These calculated values have been blurred a little, so none is exact

With approximate HSE06 hybrid DFT, we obtain for the Cl-Re pair (Cl_S–Re_W) in 2H-tungsten disulfide (space group P6_3/mmc, hexagonal) (remark: the donor level of Re_W is probably too deep) a complex binding energy for (Cl_S–Re_W)^0 formed from Cl_S^0 + Re_W^0 (energy cost of separating the pair) of 1.1 eV.

With approximate HSE06 hybrid DFT, we obtain for the C-O pair (C_N–O_N) in hexagonal boron nitride a complex binding energy for neutral defects (energy cost of separating the pair) of 3.35 eV.

With approximate HSE06 hybrid DFT, we obtain for the Ga-vacancy pair (Ga_Sn–V_O) in cassiterite (tin dioxide) a complex binding energy for (Ga_Sn–V_O)^+2 formed from Ga_Sn^0 + V_O^+2 (energy cost of separating the pair) of 0.69 eV.

With approximate HSE06 hybrid DFT, we obtain for the N-vacancy pair (N_O–V_In) in IGZO (InGaZnO4) (space group P2/m, monoclinic) (an ordered alloy) (remark: the host may rearrange around v_In(0)) a complex binding energy for neutral defects (energy cost of separating the pair) of 3.24 eV.

With approximate HSE06 hybrid DFT, we obtain for C on O's site next to Ca on Al's site in α-Al2O3 (space group R-3c) a complex binding energy for (C_O–Ca_Al)^-1 formed from C_O^0 + Ca_Al^-1 (energy cost of separating the pair) of 0.21 eV.

Calculations on the Ag-vacancy pair (Ag_Zn–V_Zn) in zinc oxide (ZnO) with approximate HSE06 hybrid DFT yield a complex binding energy for (Ag_Zn–V_Zn)^0 formed from Ag_Zn^0 + V_Zn^0 (energy cost of separating the pair) of 0.51 eV.

With approximate HSE06 hybrid DFT, we obtain for a selenium–zinc divacancy (V_Se–V_Zn) in zinc selenide (ZnSe) a complex binding energy for Fermi level at the conduction band minimum (energy cost of separating the pair) of 0.98 eV.

Calculations on the P-H pair (P_Si–H_i) in zirconium silicate (ZrSiO4) (space group I4_1/amd, tetragonal) with approximate HSE06 hybrid DFT yield a complex binding energy for neutral defects (energy cost of separating the pair) of 2.82 eV.